# A fitted model's guesses for possibly hypothetical materials (not first-principles results)

Ru [Fm-3m], dilute Cu solute / ML-DFT-r2SCAN / heat of solution from its element: 0.8 eV
orthorhombic ErYGa2O6 [Pmc2_1], (211) face / ML-DFT-r2SCAN / surface energy: 1.5 J/m2
amorphous AlBN2 deposited on gallium nitride / ML-r2SCAN with hybrid band edges (remark: a learned potential made the glass; this method failed a lab check) / electron barrier: 1.9 eV
cubic In8Tc3Ni5 [Pm-3m], (111) face / ML-DFT-r2SCAN / surface energy: 1.2 J/m2
triclinic Bi3TaO7 [P1] / ML-DFT-r2SCAN / estimated band gap: 2.8 eV
β-Al0.75In0.5Ga0.75O3/β-AlInxGa1−xO3 (x = 0.5) interface, strained to β-Al0.5Ga1.5O3 (001) / an ML model of a dielectric-dependent hybrid + SOC (remark: this method failed a lab check) / hole barrier from the first layer into the second: 0.1 eV
triclinic TiPb4H4O4·H2O [P-1] / ML-r2SCAN+rVV10 / estimated band gap: 2.1 eV
trigonal Ga2Ge2BrN4Cl [P3] / ML-r2SCAN+rVV10 / estimated band gap: 2.3 eV
tetragonal Fe4Co8Cu4SbN3 [P4/m] / ML-DFT-r2SCAN / estimated band gap: 0.0 eV
tetragonal Co2B [I4/mcm], (001) face / ML-DFT-r2SCAN / surface energy: 2.8 J/m2
β-Al1.5Ga0.5O3/β-Al1.25In0.5Ga0.25O3 on β-Al0.25Ga1.75O3(−201) / an ML model of a dielectric-dependent hybrid + SOC (remark: this method failed a lab check) / electron barrier from the first layer into the second: -0.7 eV
trigonal Ca3SSe2 [P-3m1], (01-12) face / ML-DFT-r2SCAN / ionization energy: 4.9 eV
tetragonal Hf3Te2(001)/grossite calcium dialuminate (100) stack / ML-r2SCAN+rVV10 with HSE06 band edges (remark: this method failed a lab check) / electron barrier: 2.9 eV
V2MoRu [Fm-3m], (100) surface / ML-RPBE / adsorption energy of H by RPBE: -0.7 eV
orthorhombic La2SbO3 [Immm] / ML-r2SCAN+rVV10 / estimated band gap: 0.0 eV
Sc5Bi [P42/mnm] / ML-r2SCANh / estimated band gap: 0.0 eV
amorphous S88Ca12 oxynitride with 13% N / ML-r2SCAN+rVV10 (remark: a learned potential made the glass) / density: 3.0 g/cm³
Ba2Mg3Ga4O11 [P3], F on O's site / ML-DD-RSH-CAM (remark: further charges may be stable) / transition level above valence band (+1/0): 5.9 eV
triclinic Ca2Hf5O12 [P-1] / ML-DFT-HSE06 / estimated band gap: 6.1 eV
NaTaxNb1−xO3 (x = 0.5)/silver antimonate interface, strained to LaScO3 (001) / an ML model of a dielectric-dependent hybrid + SOC (remark: this method failed a lab check) / electron barrier from the first layer into the second: -1.8 eV
Pd2OI2 [I41/amd] / ML-DFT-HSE06 / estimated band gap: 1.6 eV
glassy Ga5S88Si7 / an ML model of a learned potential / density: 2.0 g/cm³
glassy Al0.5Si0.28Y0.22OxNy (N/(N+O) = 0.24) / ML-r2SCAN+rVV10 (remark: a learned potential made the glass) / Young's modulus: 136 GPa
triclinic Eu8Sb6Te9 [P1] / ML-DFT-HSE06 / estimated band gap: 0.0 eV
rhombohedral YCuAl2 [R-3m], (0001) face / ML-DFT-r2SCAN / adsorption energy of H2O by r2SCAN: -1.0 eV
Pnnm InS(010) on Fd-3m Si(100), fit 4 / ML-r2SCAN+rVV10 with HSE06 band edges / valence offset (film less substrate): -0.5 eV
tetragonal CaMgIn [I4/mmm], (110) face / ML-DFT-r2SCAN / work function: 3.5 eV
cubic Mn3NTe [Pm-3m], neutral N-site vacancy, N-rich / ML-DFT-r2SCAN / formation energy: 1.9 eV
monoclinic SrIrInAl2 [Cc] / ML-DFT-r2SCAN / plasma frequency: 3.9 eV
tetragonal lanthanum oxychloride (001) on a tetragonal Ca2ZnN2(001) substrate / ML-r2SCAN+rVV10 with HSE06 band edges / valence offset (film less substrate): -4.8 eV
monoclinic niobium pentoxide (001) on a tetragonal platinum(II) sulfide (100) substrate / ML-r2SCAN+rVV10 with HSE06 band edges / valence offset (film less substrate): -3.2 eV
orthorhombic La2GaAl5 [Amm2] / ML-DFT-r2SCAN / estimated band gap: 0.0 eV